These calculated values have been blurred a little, so none is exact.

[approximate DFT-HSE06] The binding energy (positive if they attract) (between neutral defects) for La-site Sr adjacent to H in an interstitial position in rhombohedral AlLaO3 (R-3c, No. 167) is 5.3 eV.
The approximate DFT-r2SCAN segregation energy per defect for a 2-fold supercell of the molybdenum Σ3(112) grain boundary containing an open-site vacancy is about -0.44 eV.
Modelling a vacancy of Te next to interstitial H in zinc-blende CdTe (F-43m) with approximate DFT-HSE06, one finds that the transition level below conduction band (+1/-1) is -0.46 eV.
[approximate DFT-HSE06] The segregation energy (from the interior of GaAs) for beryllium substituted for aluminum or gallium at the interface between AlAs and the GaAs(001) substrate (impurity sheet density 1.56×10¹⁴ cm⁻²) is about 0.0 eV.
The electron barrier from the first layer into the second that approximate HSE06 with spin–orbit coupling assigns to an AlxGa1−xP (x = 0.6875)/AlAs1−xPx (x = 0.5625) heterostructure, strained to In0.0625Al0.9375P (001) is about 0.02 eV.
The approximate DFT-HSE06 data give the metastable transition level below conduction band (0/-1) for O-site F adjacent to Al-site Ge in alpha-Al2O3 as 0.0 eV.
Note that the approximate DFT-HSE06 binding energy (positive if they attract) (between neutral defects) for a P antisite on the In site adjacent to a P antisite on the In site in InP is 0.94 eV.
The approximate DFT-HSE06 binding energy (positive if they attract) (N_O(+5) + Si_Ge(0) → N_O–Si_Ge(+5)) for N on O's site next to Si on Ge's site in rutile GeO2 (P42/mnm) (remark: N_O–Si_Ge(+5) may not be converged; N_O(+5) can rearrange into a lower defect; N_O(+5) may not be converged; the host may rearrange around N_O(+5)) is about 1.74 eV.
The valence offset (film less substrate) that approximate r2SCAN+rVV10 with HSE06 band edges assigns to the Zn2SnO4(101) [spinel (111)]/MgO2H2(0001) interface is 1.29 eV.
Modelling iron substituted for gallium or indium at the interface between In0.5Ga0.5As and the InP(001) substrate (impurity sheet density 1.43×10¹⁴ cm⁻²) with approximate DFT-HSE06, one finds that the energy relative to the main interface site (in place of Ga, in the interior of In0.5Ga0.5As) is 0.1 eV.
With approximate DFT-HSE06, the transition level above valence band (+2/0) for Sn-site Sb adjacent to Sn-site Ta in rutile SnO2 (remark: at or just beyond a band edge in HSE06) is about 3.03 eV.
The table lists the approximate DFT-r2SCAN transition level above valence band (-1/-4) for Si-site Hf adjacent to a Si-site vacancy in alpha-quartz SiO2 (remark: the host may rearrange around Hf_Si–v_Si(-1); Hf_Si–v_Si(-4) can rearrange into a lower defect; Hf_Si–v_Si(-4) has rearranged away from the named sites; Hf_Si–v_Si(-4) may not be converged; Hf_Si–v_Si can rearrange into a lower defect) as about 5.01 eV.
The entry for indium substituted for aluminum or gallium at the interface between Al0.25Ga0.75As and the GaAs(001) substrate (impurity sheet density 1.56×10¹⁴ cm⁻²) records the approximate DFT-r2SCAN shift of the band offsets (Al0.25Ga0.75As less GaAs) as about 0.01 eV.
Within the approximate r2SCAN with HSE06 band edges approximation, the hole barrier for a TaIr/Cd2SeTe(110) stack (remark: this method failed its lab check) takes the value about 1.90 eV.
Note on Ga-site Cu adjacent to Ga-site Si in GaAs: transition level below conduction band (0/-1) with approximate DFT-HSE06 is 0.44 eV.
Our approximate DFT-r2SCAN estimate of the segregation energy (from the interior of AlN) for tin substituted for aluminum or gallium at the interface between AlN and the GaN(0001) substrate (impurity sheet density 0.71×10¹⁴ cm⁻²) is -0.05 eV.
Question: For Al0.4375Ga0.5625Sb/AlSb on GaSb(001), what is the hole barrier from the first layer into the second in approximate HSE06 with spin–orbit coupling? Answer: 0.2 eV.
